{"compound": "Ni1 Sc1", "space_group": "Pm3̄m, No. 221", "system": "Ni and Sc on each other's sites, charge: 0", "method": "ML-r2SCAN", "formation energy of a pair of neighbouring anti-site defects [eV]": 2.93}
{"compound": "Ba1 Ir2 Si2", "space_group": "P4/nmm, No. 129", "system": "Ir and Si on each other's sites, charge: 0", "method": "ML-r2SCAN", "formation energy of a pair of neighbouring anti-site defects [eV]": 2.02}
{"compound": "K2NaNpO4", "space_group": "P2/m", "system": "Np and K on each other's sites, charge: 0", "method": "ML-r2SCAN", "formation energy of a pair of neighbouring anti-site defects [eV]": 2.64}
{"compound": "YInPd", "space_group": "P-62m", "system": "In and Y on each other's sites, charge: 0", "method": "ML-r2SCAN", "formation energy of a pair of neighbouring anti-site defects [eV]": 1.54}
{"compound": "Bi2IrO6", "space_group": "R3", "system": "Bi and Ir on each other's sites, charge: 0", "method": "ML-r2SCAN", "formation energy of a pair of neighbouring anti-site defects [eV]": 1.73}
{"compound": "Al2 O1 Sn3", "space_group": "P4₁32, No. 213", "system": "Al and Sn on each other's sites, charge: 0", "method": "ML-r2SCAN", "formation energy of a pair of neighbouring anti-site defects [eV]": 1.05}
{"compound": "Al1 Lu1 O3", "space_group": "P6₃cm, No. 185", "system": "Al and Lu on each other's sites, charge: 0", "method": "ML-r2SCAN", "formation energy of a pair of neighbouring anti-site defects [eV]": 2.64}
{"compound": "PrGaO3", "space_group": "Pnma", "system": "Ga and Pr on each other's sites, charge: 0", "method": "ML-r2SCAN", "formation energy of a pair of neighbouring anti-site defects [eV]": 4.56}
{"compound": "Al1 La1 Mg1 Pt1", "space_group": "Amm2, No. 38", "system": "Pt and Mg on each other's sites, charge: 0", "method": "ML-r2SCAN", "formation energy of a pair of neighbouring anti-site defects [eV]": 1.72}
{"compound": "Sc6In2GaCu2Ge3", "space_group": "P1", "system": "In and Sc on each other's sites, charge: 0", "method": "ML-r2SCAN", "formation energy of a pair of neighbouring anti-site defects [eV]": 1.48}
{"compound": "In4 Pt4 Y1", "space_group": "P6₃/mmc, No. 194", "system": "In and Y on each other's sites, charge: 0", "method": "ML-r2SCAN", "formation energy of a pair of neighbouring anti-site defects [eV]": 1.34}
{"compound": "Co1 N1 Si1", "space_group": "P2₁/m, No. 11", "system": "N and Si on each other's sites, charge: 0", "method": "ML-r2SCAN", "formation energy of a pair of neighbouring anti-site defects [eV]": 7.57}
{"compound": "Lu3 N1 O1 Se2", "space_group": "C2/m, No. 12", "system": "N and O on each other's sites, charge: 0", "method": "ML-r2SCAN", "formation energy of a pair of neighbouring anti-site defects [eV]": 0.18}
{"compound": "In1 O5 Sr4", "space_group": "I4, No. 79", "system": "Sr and In on each other's sites, charge: 0", "method": "ML-r2SCAN", "formation energy of a pair of neighbouring anti-site defects [eV]": 0.25}
{"compound": "Ge1 Si1 Te3", "space_group": "P3̄1m, No. 162", "system": "Si and Ge on each other's sites, charge: 0", "method": "ML-r2SCAN", "formation energy of a pair of neighbouring anti-site defects [eV]": 0.69}
{"compound": "Al7 In1 Sb8", "space_group": "C2/c, No. 15", "system": "Al and In on each other's sites, charge: 0", "method": "ML-r²SCAN+rVV10", "formation energy of a pair of neighbouring anti-site defects [eV]": -0.10}
{"compound": "B3 Ba3 O9 Sc1", "space_group": "R3̄, No. 148", "system": "Sc and Ba on each other's sites, charge: 0", "method": "ML-r2SCAN", "formation energy of a pair of neighbouring anti-site defects [eV]": 2.64}
{"compound": "Lu6TeO12", "space_group": "R-3", "system": "Lu and Te on each other's sites, charge: 0", "method": "ML-r2SCAN", "formation energy of a pair of neighbouring anti-site defects [eV]": 3.10}
{"compound": "Ba2 In1 O6 V1", "space_group": "Fm3̄m, No. 225", "system": "In and V on each other's sites, charge: 0", "method": "ML-r2SCAN", "formation energy of a pair of neighbouring anti-site defects [eV]": 0.72}
{"compound": "Hg1 O6 Sn1 Te1", "space_group": "Pm, No. 6", "system": "Sn and Hg on each other's sites, charge: 0", "method": "ML-r2SCAN", "formation energy of a pair of neighbouring anti-site defects [eV]": 1.18}
{"compound": "BNi4Zn8", "space_group": "I4/mmm", "system": "Ni and Zn on each other's sites, charge: 0", "method": "ML-r2SCAN", "formation energy of a pair of neighbouring anti-site defects [eV]": 0.49}
{"compound": "As7 Ga8 Sb1", "space_group": "F4̄3m, No. 216", "system": "As and Sb on each other's sites, charge: 0", "method": "ML-r2SCAN", "formation energy of a pair of neighbouring anti-site defects [eV]": -0.28}
{"compound": "MgNb3S6", "space_group": "P6322", "system": "Mg and Nb on each other's sites, charge: 0", "method": "ML-r2SCAN", "formation energy of a pair of neighbouring anti-site defects [eV]": 2.40}
{"compound": "Cu1 O3 Si1", "space_group": "Pmma, No. 51", "system": "Cu and Si on each other's sites, charge: 0", "method": "ML-r²SCAN+rVV10", "formation energy of a pair of neighbouring anti-site defects [eV]": 3.16}
{"compound": "Bi2TeSe2", "space_group": "R3m", "system": "Bi and Te on each other's sites, charge: 0", "method": "ML-r²SCAN+rVV10", "formation energy of a pair of neighbouring anti-site defects [eV]": 1.52}
{"compound": "LaAu2AlSn", "space_group": "P4/nmm", "system": "Al and La on each other's sites, charge: 0", "method": "ML-r2SCAN", "formation energy of a pair of neighbouring anti-site defects [eV]": 2.87}
{"compound": "Ca1 Ga1 Sb2", "space_group": "P2₁/c, No. 14", "system": "Ca and Sb on each other's sites, charge: 0", "method": "ML-r2SCAN", "formation energy of a pair of neighbouring anti-site defects [eV]": 1.71}
{"compound": "Mg2OS", "space_group": "P21/m", "system": "S and O on each other's sites, charge: 0", "method": "ML-r²SCAN+rVV10", "formation energy of a pair of neighbouring anti-site defects [eV]": 3.33}
{"compound": "B4 Mg3 N1", "space_group": "R3̄m, No. 166", "system": "B and Mg on each other's sites, charge: 0", "method": "ML-r2SCAN", "formation energy of a pair of neighbouring anti-site defects [eV]": 3.87}
{"compound": "O7 Ra3 Sr4", "space_group": "Immm, No. 71", "system": "Ra and Sr on each other's sites, charge: 0", "method": "ML-r2SCAN", "formation energy of a pair of neighbouring anti-site defects [eV]": -0.15}
{"compound": "Al1 Co2 Mo1", "space_group": "P4/mmm, No. 123", "system": "Al and Mo on each other's sites, charge: 0", "method": "ML-r2SCAN", "formation energy of a pair of neighbouring anti-site defects [eV]": 0.69}
{"compound": "C2 Sn1 Ta3", "space_group": "P6₃/mmc, No. 194", "system": "Ta and Sn on each other's sites, charge: 0", "method": "ML-r2SCAN", "formation energy of a pair of neighbouring anti-site defects [eV]": 3.59}